Neural-network predictions for real and hypothetical materials (not calculations).

[ML-r²SCAN] Ba2Ir3LaO12 (R-3m, No. 166): atomization energy per atom with SOC = 5.20 eV atom⁻¹
[ML-r2SCAN+rVV10] RaCl2 (Fm-3m): atomization energy per atom with SOC = 4.34 eV atom⁻¹
[ML-r²SCAN] Al4B4Mo7V6 (C2/m, No. 12): atomization energy per atom with SOC = 5.45 eV atom⁻¹
[ML-r²SCAN] LiNa5Pd3S12Zr3 (Amm2, No. 38): atomization energy per atom with SOC = 4.30 eV atom⁻¹
[ML-r²SCAN] Ca3SAl3Si2 (P-62m): atomization energy per atom with SOC = 4.01 eV atom⁻¹
[ML-r²SCAN] GaSi3V2 (P4mm, No. 99): atomization energy per atom with SOC = 4.69 eV atom⁻¹
[ML-r²SCAN] Cu2Ga5Si5 (C2/m, No. 12): atomization energy per atom with SOC = 3.63 eV atom⁻¹
[ML-r²SCAN] N5P6Rh8Te5 (P4mm, No. 99): atomization energy per atom with SOC = 4.51 eV atom⁻¹
[ML-r2SCAN+rVV10] Ce6La3Se15SnTe (Cmcm, No. 63): atomization energy per atom with SOC = 5.10 eV atom⁻¹
[ML-r2SCAN+rVV10] Bi8S3 (R-3m, No. 166): atomization energy per atom with SOC = 2.45 eV atom⁻¹
[ML-r²SCAN] Ta3Sc2Hf6 (Cmmm): atomization energy per atom with SOC = 5.97 eV atom⁻¹
[ML-r2SCAN+rVV10] BiTe2Zn (R-3m, No. 166): atomization energy per atom with SOC = 2.18 eV atom⁻¹
[ML-r²SCAN] IrMn2Pd (I4/mmm, No. 139): atomization energy per atom with SOC = 4.65 eV atom⁻¹
[ML-r²SCAN] Al2CPtRh (P4/nmm, No. 129): atomization energy per atom with SOC = 5.67 eV atom⁻¹
[ML-r²SCAN] Ba2FeO6Tc (P21/c, No. 14): atomization energy per atom with SOC = 5.57 eV atom⁻¹
[ML-r2SCAN+rVV10] LiI (P63/mmc): atomization energy per atom with SOC = 2.73 eV atom⁻¹
[ML-r²SCAN] CaIrNiGe2 (P4/nmm): atomization energy per atom with SOC = 4.75 eV atom⁻¹
[ML-r²SCAN] BaSrCa2Pd (P4/mmm): atomization energy per atom with SOC = 2.72 eV atom⁻¹
[ML-r²SCAN] Au2Cu6Fe (C2/m, No. 12): atomization energy per atom with SOC = 3.88 eV atom⁻¹
[ML-r2SCAN+rVV10] GeSe16Si4Sn3 (P212121, No. 19): atomization energy per atom with SOC = 3.55 eV atom⁻¹
[ML-r²SCAN] Ag2Co9Zn (P4/mmm, No. 123): atomization energy per atom with SOC = 3.94 eV atom⁻¹
[ML-r²SCAN] Sr2IrNi3As4 (P-4m2): atomization energy per atom with SOC = 4.19 eV atom⁻¹
[ML-r²SCAN] BaIn5Ni2 (Immm, No. 71): atomization energy per atom with SOC = 3.13 eV atom⁻¹
[ML-r²SCAN] Pt3Sn2Ti (P-4m2, No. 115): atomization energy per atom with SOC = 5.01 eV atom⁻¹